Predictions of a model fitted to DFT for known or invented materials:

crystal & method & remark & Schottky barrier to the conduction band [eV] \\
\hline
P4/mmm TiAl(101) on P4/nmm SnO(001) & ML-r2SCAN+rVV10 with HSE06 band edges & this method failed a lab check & -0.17 \\